Estimates, from a fitted model

ML-estimated bulk modulus B [GPa]:
Li2Fe3AgSb4 | 61
Nd2Ge2O7 | 133
Tl2Sc | 62
Mn2BiBr5 | 18.8
SNF | 9.5
PtNiCuO4 | 155
NaKO | 40.5
Cl4O13Sm2 | 33.9
Be4Ge2O7(OH)2 | 78
AgH2IO2 (Cmcm) | 24.6
AlZr2N | 157
PRhV | 206
FeMg2 | 61
Ba0.25Sr0.75Ni2As2 | 63
FeTlS3 | 29.3
MnPHPbO5 | 61
PbNb2C | 165
FeSn2Si6As6 | 65
PtC2 | 183
Fe0.61Mg1.39SiO4 | 137
MgP | 62
Cr4AlLiO8 | 196
MoMnF6 | 13.6
Y3SbRu2O11 | 181
Sr2GeTiO6 | 171
Dy0.42Ho0.58I3 | 15.1
Pd5Ni3 | 184
V5Se8 | 73
FeSr2Si | 34.5
Ca5Co3F19 | 62
Hg2SiO4 | 87
PtSn3Sr (I4mm) | 70